Surrogate-model predictions

Formula  Space group  Case  Theory  Remark  Result
m-hafnia  -  pair made of a scandium dopant on a hafnium site and a copper dopant on a hafnium site  ML-HSE06 hybrid DFT  shallow levels aren't counted  (-4/-3) CTL above the VBM 3.42 eV
alpha-Al2O3  R-3c  Fe on Al's site next to Ni on Al's site  surrogate HSE06 hybrid DFT  shallow levels aren't counted  (-1/0) CTL above the VBM 2.18 eV
beta-Si3N4  P63/m  Be on Si's site next to P on Si's site  ML-HSE06 hybrid DFT  -  association energy (Be$_{Si}$[0] + P$_{Si}$[+1] -> (Be$_{Si}$–P$_{Si}$)[+1], energy cost of separating the pair) 0.4 eV
zinc-blende InP  F-43m  Sc on In's site next to Te on P's site  ML-estimated HSE06 hybrid DFT  -  association energy (neutral defects, energy cost of separating the pair) 0.08 eV